Estimates for ideal, clean interfaces

[surrogate r2SCAN+rVV10] MgWO4 (−111)/Mg (0001) interface (remark: this method failed a lab check: a work of adhesion's change between two substrates): W_sep = 1.06 J m-2
[surrogate r2SCAN+rVV10] film of LuMg (110) on CaF2 (111) (remark: this method failed a lab check: work of separation): W_sep = 0.76 J m-2